Q: What does ML-DFT (r2SCAN) give for a dilute La solute in W [Pm-3n]?
A: The solution energy referenced to the solute's elemental chemical potential is 5.23 eV.

Task: estimate the ML-DFT (r2SCAN) result for a single tin impurity atom in body-centered cubic Nb.
Answer: solution energy referenced to the solute's elemental chemical potential -0.80 eV

Task: estimate the ML-DFT (r2SCAN) result for a single iridium impurity atom in fcc Al.
Answer: solution energy referenced to the solute's elemental chemical potential -2.21 eV

Q: What does ML-DFT (r2SCAN) give for a single lanthanum impurity atom in Sn [I41/amd]?
A: The solution energy referenced to the solute's elemental chemical potential is -1.61 eV.

Task: estimate the ML-r2SCAN+rVV10 result for a single germanium impurity atom in Ir [R-3m].
Answer: solution energy referenced to the solute's elemental chemical potential 0.45 eV

Q: What does ML-DFT (r2SCAN) give for a dilute Si solute in Mo [Im-3m]?
A: The solution energy referenced to the solute's elemental chemical potential is -0.54 eV.

Q: What does ML-DFT (r2SCAN) give for a dilute Cu solute in Mn [I-43m]?
A: The solution energy referenced to the solute's elemental chemical potential is -0.11 eV.

Q: What does ML-DFT (r2SCAN) give for a single arsenic impurity atom in fcc Ga?
A: The solution energy referenced to the solute's elemental chemical potential is 0.55 eV.

Task: estimate the ML-DFT (r2SCAN) result for a single germanium impurity atom in In [I4/mmm].
Answer: solution energy referenced to the solute's elemental chemical potential 0.75 eV

Task: estimate the ML-DFT (r2SCAN) result for a dilute Ga solute in Pt [Fm-3m].
Answer: solution energy referenced to the solute's elemental chemical potential -1.84 eV

Q: What does ML-DFT (r2SCAN) give for a single aluminum impurity atom in bcc Ti?
A: The solution energy referenced to the solute's elemental chemical potential is -1.02 eV.

Q: What does ML-DFT (r2SCAN) give for a single germanium impurity atom in bcc Cr?
A: The solution energy referenced to the solute's elemental chemical potential is 0.01 eV.